# Neural-network predictions for materials that may not exist (not simulated directly)

Calculations on amorphous gallium magnesium oxide (Mg/(Ga+Mg) = 0.27) with an ML model of a learned potential yield a density (d) of 3.96 g cm⁻³.
With an ML model of a learned potential, we obtain for amorphous Fe55Mg32La13 oxide a density (d) of 4.34 g cm⁻³.
With an ML model of a learned potential, we obtain for a-Ge-As (46 at.% As, balance Ge) a density (d) of 4.87 g cm⁻³.
With an ML model of a learned potential, we obtain for amorphous lanthanum silicon oxide (La₀.₇₈Si₀.₂₂O₁.₆₁) a density (d) of 5.54 g cm⁻³.